Estimates for ideal, clean interfaces

tetragonal AgAlTe2(101) on a hexagonal CaP(10-10) substrate by ML-estimated r²SCAN+rVV10 → interface separation energy 0.91 J m⁻²
P42/mnm MgSb2O6(001) on I4/mmm Ba2ZrO4(001) by ML-estimated r²SCAN+rVV10 → interface separation energy 1.26 J m⁻²
cubic Ta(110) on an orthorhombic Cs2S(100) substrate by ML-estimated r²SCAN+rVV10 (remark: this method failed a lab check: work of separation) → interface separation energy 0.43 J m⁻²
tetragonal LaCuOSe(100) on a rhombohedral RbErS2(10-14) substrate by ML-estimated r²SCAN+rVV10 → interface separation energy 0.97 J m⁻²
cubic YNi2(110) on a monoclinic Lu2WO6(001) substrate by ML-estimated r²SCAN+rVV10 (remark: this method failed a lab check: work of separation) → interface separation energy 2.75 J m⁻²
I4/mmm NbGa3(101) on Pm-3m Sc3InN(110) by ML-estimated r²SCAN+rVV10 → interface separation energy 2.68 J m⁻²
cubic Mg2Ge(110) on a cubic SiGe(110) substrate by ML-estimated r²SCAN+rVV10 → interface separation energy 1.68 J m⁻²
orthorhombic Ca2GeO4(100) on a tetragonal SrMoO4(101) substrate by ML-estimated r²SCAN+rVV10 → interface separation energy 1.27 J m⁻²
orthorhombic V3B4(001) on a cubic Li2AgSb(100) substrate by ML-estimated r²SCAN+rVV10 (remark: this method failed a lab check: work of separation) → interface separation energy 2.35 J m⁻²
I4/mmm Mn2Au(001) on P-3m1 La2O3(0001) by ML-estimated r²SCAN+rVV10 (remark: this method failed a lab check: work of separation) → interface separation energy 1.53 J m⁻²
cubic Fe4N(100) on a rhombohedral MoB2(10-14) substrate by ML-estimated r²SCAN+rVV10 → interface separation energy 4.77 J m⁻²
I4/mmm Pa(110) on Pm-3m TiRe(111) by ML-estimated r²SCAN+rVV10 → interface separation energy 5.54 J m⁻²
cubic PbS(100) on a tetragonal AlGaAs2(100) [zincblende (110)] substrate by ML-estimated r²SCAN+rVV10 → interface separation energy 0.54 J m⁻²
cubic Nb(110) on a hexagonal TaB2(10-11) substrate by ML-estimated r²SCAN+rVV10 → interface separation energy 4.17 J m⁻²
Cu3Au(111) on KCl(110) (rock salt structure) by ML-estimated r²SCAN+rVV10 (remark: this method failed a lab check: a work of adhesion's change between two substrates) → work of interfacial separation per unit area 0.47 J m⁻²
F-43m CuBr(100) on R-3m Cs2O(10-14) by ML-estimated r²SCAN+rVV10 → interface separation energy 0.91 J m⁻²
cubic NaBr(100) on a rhombohedral Ba2NF(10-14) substrate by ML-estimated r²SCAN+rVV10 → interface separation energy 0.55 J m⁻²
hexagonal NbGe2(10-10) on an orthorhombic Ba2ZnAs2(110) substrate by ML-estimated r²SCAN+rVV10 (remark: this method failed a lab check: work of separation) → interface separation energy 1.28 J m⁻²
P-31c Ti6O(0001) on I4/mmm In(110) by ML-estimated r²SCAN+rVV10 → interface separation energy 2.73 J m⁻²
monoclinic MoTe2(001) on a cubic CdTe(110) substrate by ML-estimated r²SCAN+rVV10 (remark: this method failed a lab check: work of separation) → interface separation energy 0.24 J m⁻²
GaSe(0001) (P-6m2) on a cubic CsHgF3(100) substrate by ML-estimated r²SCAN+rVV10 → interface separation energy 0.41 J m⁻²
Im-3m Cr(111) on P63mc CuI(10-10) by ML-estimated r²SCAN+rVV10 (remark: this method failed a lab check: work of separation) → interface separation energy 2.19 J m⁻²
tetragonal La2BiO2(101) on a tetragonal MnPd(110) substrate by ML-estimated r²SCAN+rVV10 → interface separation energy 1.8 J m⁻²
Pm-3m LaZn(111) on Pm-3m ZrRu(100) by ML-estimated r²SCAN+rVV10 → interface separation energy 3.85 J m⁻²